Machine-learning estimates, not calculations

| formula | space group | system | theory | result |
|---|---|---|---|---|
| polar orthorhombic HfO2 | - | nearest-neighbour configuration of Be at a site normally held by Hf and Sc on the Hf sublattice | ML-HSE06 | stabilization energy of the pair in Be_Hf(+1) + Sc_Hf(0) → Be_Hf–Sc_Hf(+1) 1.09 eV |
| bixbyite In2O3 | Ia-3 | Mo on In's site next to Mo on In's site | ML-HSE06 | binding energy (attraction positive) for Mo_In(+2) + Mo_In(+3) → Mo_In–Mo_In(+5) -1.89 eV |
| α-Al2O3 | - | nearest-neighbour pair of Zr occupying one Al site and the B_Al substitutional defect | ML-estimated HSE06 | binding energy of the complex formed via B_Al(+1) + Zr_Al(+1) → B_Al–Zr_Al(+2) 0.15 eV |
| 3C-SiC | - | one K atom in place of a host C atom paired with substitutional O on the C site at nearest-neighbour distance | ML-estimated HSE06 | pair binding energy (K_C(-1) + O_C(+2) → K_C–O_C(+1)) 2.33 eV |